Estimated by a model fitted to DFT

Calculations on B on In's site next to interstitial O in InGaZnO4 (P2/m) (an ordered alloy) with estimated hybrid DFT (HSE06) yield an Eb (B_{In}^+1 + O_{i}^+1 ⇌ (B_{In}-O_{i})^+2, positive if bound) of 1.07 eV.
With surrogate hybrid DFT (HSE06), we obtain for a defect pair of carbon at the gallium position and niobium at the gallium position in zinc-blende GaAs (F-43m) an Eb (C_{Ga}^+1 + Nb_{Ga}^+1 ⇌ (C_{Ga}-Nb_{Ga})^+2, positive if bound) of -0.04 eV.
Calculations on a defect pair of germanium at the silicon position and lanthanum at the silicon position in β-Si3N4 (P6_3/m) with estimated hybrid DFT (HSE06) yield an Eb (Ge_{Si}^0 + La_{Si}^+1 ⇌ (Ge_{Si}-La_{Si})^+1, positive if bound) of 0.21 eV.
Calculations on a defect pair of magnesium at the silicon position and a chromium interstitial in 4H-SiC (P6_3mc) with ML-predicted hybrid DFT (HSE06) yield an Eb (Mg_{Si}^-1 + Cr_{i}^+1 ⇌ (Mg_{Si}-Cr_{i})^0, positive if bound) of 2.69 eV.
Calculations on a defect pair of a lithium interstitial and a sodium interstitial in baddeleyite-type HfO2 with estimated hybrid DFT (HSE06) yield an Eb (Li_{i}^+1 + Na_{i}^+1 ⇌ (Li_{i}-Na_{i})^+2, positive if bound) of -0.07 eV.
Calculations on a defect pair of iron at the copper position and a potassium interstitial in cuprite Cu2O with surrogate hybrid DFT (HSE06) yield an Eb (Fe_{Cu}^+1 + K_{i}^+1 ⇌ (Fe_{Cu}-K_{i})^+2, positive if bound) of -0.42 eV.
With ML-hybrid DFT (HSE06), we obtain for a defect pair of carbon at the oxygen position and a chromium interstitial in zircon (ZrSiO4) (remark: shallow levels aren't counted) a transition level ε(+4/+2) measured from the VBM of 1.91 eV.
With ML-hybrid DFT (HSE06), we obtain for C on In's site next to Hf on In's site in bixbyite In2O3 (Ia-3) an Eb (neutral pair from neutral constituents, positive if bound) of 0.18 eV.
Calculations on a defect pair of aluminum at the lanthanum position and beryllium at the lanthanum position in A-La2O3 with ML-predicted hybrid DFT (HSE06) yield an Eb (Al_{La}^0 + Be_{La}^-1 ⇌ (Al_{La}-Be_{La})^-1, positive if bound) of 0.26 eV.
Calculations on a defect pair of beryllium at the aluminum position and carbon at the oxygen position in alpha-Al2O3 (R-3c) with surrogate hybrid DFT (HSE06) (remark: shallow levels aren't counted) yield a transition level ε(+2/+1) measured from the VBM of 3.08 eV.
Calculations on Te on O's site next to interstitial Cu in α-quartz SiO2 (P3221) with surrogate hybrid DFT (HSE06) (remark: shallow levels aren't counted) yield a transition level ε(+3/+2) measured down from the CBM of 7.47 eV.
With ML-estimated hybrid DFT (HSE06), we obtain for a defect pair of antimony at the boron position and a lithium interstitial in c-BN (remark: shallow levels aren't counted) a transition level ε(+1/-1) measured down from the CBM of 1.07 eV.
With ML-estimated hybrid DFT (HSE06), we obtain for a defect pair of a sulfur-on-zinc antisite defect and a missing zinc atom in zinc-blende ZnS (remark: shallow levels aren't counted) a transition level ε(0/-1) measured from the VBM of 1.15 eV.
Calculations on a defect pair of germanium at the yttrium position and tin at the yttrium position in cubic Y2O3 (Ia-3) with ML-predicted hybrid DFT (HSE06) (remark: shallow levels aren't counted) yield a transition level ε(-3/-4) measured from the VBM of 5.47 eV.
Calculations on I on As's site next to interstitial Cu in zinc-blende AlAs (F-43m) with ML-predicted hybrid DFT (HSE06) (remark: shallow levels aren't counted) yield a transition level ε(+3/+1) measured from the VBM of 1.09 eV.
Calculations on a defect pair of chlorine at the oxygen position and tungsten at the zirconium position in m-ZrO2 with estimated hybrid DFT (HSE06) (remark: shallow levels aren't counted) yield a transition level ε(+5/+3) measured from the VBM of 0.19 eV.
Calculations on a defect pair of chlorine at the sulfur position and a potassium interstitial in 2H-WS2 (P6_3/mmc) with ML-hybrid DFT (HSE06) (remark: shallow levels aren't counted) yield a transition level ε(+1/0) measured from the VBM of 1.41 eV.
Calculations on P on Si's site next to Sc on Si's site in Si2N2O (Cmc21) with ML-predicted hybrid DFT (HSE06) yield an Eb (neutral pair from neutral constituents, positive if bound) of 5.63 eV.
Calculations on Si on Ca's site next to interstitial Li in CaF2 (Fm-3m) with ML-hybrid DFT (HSE06) yield an Eb (neutral pair from neutral constituents, positive if bound) of 1.9 eV.
With estimated hybrid DFT (HSE06), we obtain for a defect pair of fluorine at the oxygen position and a manganese interstitial in wurtzite ZnO an Eb (F_{O}^+1 + Mn_{i}^0 ⇌ (F_{O}-Mn_{i})^+1, positive if bound) of 0.11 eV.
Calculations on a defect pair of indium at the gallium position and zinc at the gallium position in monoclinic Ga2O3 with surrogate hybrid DFT (HSE06) yield an Eb (In_{Ga}^0 + Zn_{Ga}^-1 ⇌ (In_{Ga}-Zn_{Ga})^-1, positive if bound) of 0.02 eV.
Calculations on Ca migration by the vacancy mechanism in CdTe (F-43m) (zinc-blende, on Cd's site, paired with a vacancy of Cd, charge -2) with ML-hybrid DFT (HSE06) yield a migration barrier of 1.27 eV.
Calculations on Cl on P's site next to Mg on In's site in zinc-blende InP (F-43m) with estimated hybrid DFT (HSE06) yield an Eb (Fermi level in the middle of the gap, positive if bound) of 1.02 eV.
With surrogate hybrid DFT (HSE06), we obtain for a defect pair of aluminum at the boron position and antimony at the boron position in c-BAs an Eb (Al_{B}^0 + Sb_{B}^0 ⇌ (Al_{B}-Sb_{B})^0, positive if bound) of 0.01 eV.